Estimates, from a fitted model

# ML-estimated electron affinity [electronvolts]; ML-estimated high-frequency dielectric constant; ML-estimated average atomic volume [Å³]; ML-estimated Debye temperature [kelvin]
HgH3I2N2O4 (space group Cmcm) | 3.7, 3.58, 16.6, 147
BaNaSbO3 | 1.4, 3.68, 18.2, 252
Br2O5 | 3.9, 3.78, 15.9, 222
Ca3BCNF2 | 1.3, 3.89, 15.0, 475
Rb0.92Cs0.08Br | 0.68, 2.33, 41, 133
HgCNCl3F6 | 4.5, 2.47, 18.7, 139
InHg2RbTe4 | 3.9, 8.4, 35, 125
Be3P2 | 3.3, 8.2, 12.8, 751